| crystal | symmetry | method | mean electron mass [electron masses] |
|---|---|---|---|
| Ti2Ni5Sn5P12O48 | No. 146 | ML-r2SCAN+U | 16.5 |
| C10H11Cl2NO2 | No. 7 | ML-r2SCAN+rVV10 | 6.8 |
| Ag4AlCl7 | No. 12 | ML-r2SCAN meta-GGA | 0.40 |
| Li2Cd(SO4)2 | Aem2 | ML-r2SCAN meta-GGA | 0.65 |
| Rb3LiNiRuO6 | C2 | ML-r2SCAN+U | 16.2 |
| RbGaTe2 | No. 32 | ML-r2SCAN+rVV10 | 0.41 |
| MgNi3Mn2O8 | Imm2 | ML-r2SCAN meta-GGA | 1.24 |
| NiPtCr2O6 | R3 | ML-r2SCAN meta-GGA | 2.9 |